Estimates, from a fitted model

# ML-estimated static dielectric constant ε_s; ML-estimated average atomic volume [Å³]; ML-estimated high-frequency dielectric constant; ML-estimated θ_D [kelvins]
CsPBr6 = 6.6, 34.7, 3.94, 112
C2.95Nb0.05N4 = 5.00, 14.31, 3.39, 304